Machine-learning estimates, not calculations

| crystal | functional | work of separation per unit area [J m⁻²] |
|---|---|---|
| Ca(111) [Fm$\bar{3}$m] covered by LaRh(010) [Cmcm] | estimated r²SCAN+rVV10 | 1.12 |
| Fd-3m Ge(100) on Pm-3m RbCaF3(100) | estimated r²SCAN+rVV10 | 0.43 |